Mg8ZrSi7As16 [No. 82]
functional: ML-HSEsol
heat of formation: -0.41 eV/atom

CoPdTc2 [P-6m2]
functional: ML-r2SCAN
shear modulus of elasticity: 104 GPa

In0.3125Ga0.6875P0.875Sb0.125/In0.125Al0.875As0.9375P0.0625 on In0.9375Ga0.0625P(110)
functional: ML-HSE06 + SOC
remark: this method failed a lab check
electron barrier from In0.3125Ga0.6875P0.875Sb0.125 into In0.125Al0.875As0.9375P0.0625: 0.47 eV

film of In(101) on B-ended aluminium diboride-type ScB2(0001)
functional: ML-r²SCAN+rVV10
remark: this method failed a lab check
interfacial cleavage energy: 2.48 J/m²

Sr2MgTl3AsP2(010) [No. 44], from the bulk band edges
functional: ML-r2SCAN
ionization energy: 3.75 eV

Nb(110)/CaIn2P2(0001) stack
functional: ML-r²SCAN+rVV10 with HSE06 band edges
remark: this method failed a lab check
electron injection barrier: 1.07 eV

MgAg3Al2 [P63/mmc]
functional: ML-r2SCAN
plasma frequency: 6.48 eV

amorphous Zr0.7Al0.3O1.85 on 4H-SiC
functional: ML-r²SCAN with hybrid band edges
remark: a learned potential made the glass; this method failed a lab check
electron tunneling barrier: 0.60 eV

melt-quenched amorphous Si0.73Ca0.2Al0.07O0.31N0.97
functional: ML-r²SCAN with HSE06's shift
remark: a learned potential made the glass; this method failed a lab check
estimated Tauc gap: 4.67 eV

film of Sn(100) on rock salt-type LiCl(001)
functional: ML-r²SCAN+rVV10
remark: this method failed a lab check
interfacial cleavage energy: 0.25 J/m²

TiPtZn(10-13) [No. 194]
functional: an ML model of the study of adsorption in HSE06 (starting from r²SCAN's structures)
HSE06-calculated hydrogen adsorption energy ΔE_H: -0.59 eV

NaInTi15O32 [No. 25]
functional: ML-B3LYP
static dielectric constant ε_0: 27.7

monolayer MoSi2N4 on Pb(110)
functional: ML-r²SCAN+rVV10 with HSE06 band edges
remark: this method failed a lab check
electron injection barrier: 0.12 eV

K4Ta3NbO12 [No. 166], Si substituting for Ta, under the most favorable growth conditions for the defect
functional: ML-r²SCAN with HSE06 band edges
remark: further charges may be stable
formation energy with the Fermi level at midgap: 1.44 eV

melt-quenched amorphous Hf0.6H0.4 (mass density 2.001 g cm⁻³)
functional: ML-r²SCAN+rVV10
remark: a learned potential made the glass
elastic modulus (E): 111 GPa

NiV4O11 [No. 14]
functional: ML-r²SCAN+U and HSE06
optical permittivity ε_opt: 4.52